ZnNi6Al5 [Immm] / ML-r2SCAN / interband contribution to ε2 at 3 eV: 9.8